Estimated by a model fitted to DFT

When Pm-3m KMgF3(100) deposited on I41/a BaMoO4(001) is calculated with ML-predicted r2SCAN+rVV10, the interfacial work of separation is 0.91 J/m². When Pm-3m MgAg(100) deposited on P21/c ZrO2(11-1) is calculated with ML-predicted r2SCAN+rVV10 (remark: this method failed a lab check: work of separation), the interfacial work of separation is 1.24 J/m². When I41md NbAs(001) deposited on C2/c LiTa3O8(110) is calculated with ML-predicted r2SCAN+rVV10 (remark: this method failed a lab check: work of separation), the interfacial work of separation is 1.66 J/m². We ran ML-predicted r2SCAN+rVV10 on R-3m GeSb2Te4(0001) deposited on R-3m CaUO4(01-12) and found that its interfacial work of separation is 0.25 J/m². We ran ML-predicted r2SCAN+rVV10 on P21/m Pt6Si5(001) deposited on R-3 CaSnF6(01-12) (remark: this method failed a lab check: work of separation) and found that its interfacial work of separation is 0.59 J/m². We ran ML-predicted r2SCAN+rVV10 on Pnnm CrB4(001) deposited on I4/mmm Bi2O2Te(112) (remark: this method failed a lab check: work of separation) and found that its interfacial work of separation is 1.34 J/m². When Pnma Na2S5(011) deposited on I41/a BaMoO4(101) is calculated with ML-predicted r2SCAN+rVV10, the interfacial work of separation is 0.39 J/m². We ran ML-predicted r2SCAN+rVV10 on Fd-3m Bi2Ru2O7(111) on Fm-3m LaH2(111) and found that its interfacial work of separation is 4.1 J/m². When R-3c LaCuO3(11-20) deposited on C2/m Pt3Si(10-1) is calculated with ML-predicted r2SCAN+rVV10, the interfacial work of separation is 2.56 J/m². When I4/mcm Co2B(101) on P4/nmm HfSiS(001) is calculated with ML-predicted r2SCAN+rVV10, the interfacial work of separation is 1.48 J/m². When I4/mmm In(001) deposited on P213 RhSi(111) is calculated with ML-predicted r2SCAN+rVV10, the interfacial work of separation is 2.57 J/m². We ran ML-predicted r2SCAN+rVV10 on P63/mmc Mo2GaC(0001) deposited on C2/c SnNb2O6(100) (remark: this method failed a lab check: work of separation) and found that its interfacial work of separation is 1.45 J/m². We ran ML-predicted r2SCAN+rVV10 on P4/nmm LiOH(001) deposited on R3m GeTe(11-20) and found that its interfacial work of separation is 0.22 J/m². When the MnP-type NiGe(111)–Nb(110) interface is calculated with ML-predicted r2SCAN+rVV10 (remark: this method has passed no lab check, and failed one on pairs that react), the interfacial work of separation is 3.75 J/m². When Pm-3m LaPb3(111) on Fm-3m Ni(111) is calculated with ML-predicted r2SCAN+rVV10, the interfacial work of separation is 2.63 J/m². We ran ML-predicted r2SCAN+rVV10 on P-421m BaS3(001) deposited on F-43m InSb(100) and found that its interfacial work of separation is 0.57 J/m².